ML estimates for possibly hypothetical materials (not calculations)

Compound	Functional	Remark	Result
InxAl1−xN (x = 0.125)/AlxGa1−xN (x = 0.375) heterostructure, strained to GaN (0001)	ML-HSE06 with spin–orbit coupling	this method failed a lab check	valence-band edge of In0.125Al0.875N above that of Al0.375Ga0.625N -0.20 eV
GaP/GaAs heterostructure, strained to Al0.9375Ga0.0625P (001)	ML-HSE06 with spin–orbit coupling	this method failed a lab check	valence-band edge of GaP above that of GaAs -0.68 eV
Si1−xGex (x = 0.6875)/GaAs heterostructure, strained to Ge (110)	ML-HSE06 with spin–orbit coupling	this method failed a lab check	valence-band edge of Si0.3125Ge0.6875 above that of GaAs 0.38 eV
In0.875Al0.125As0.5P0.5/InAs heterostructure, strained to GaAs (001)	ML-HSE06 with spin–orbit coupling	this method failed a lab check	valence-band edge of In0.875Al0.125As0.5P0.5 above that of InAs -0.39 eV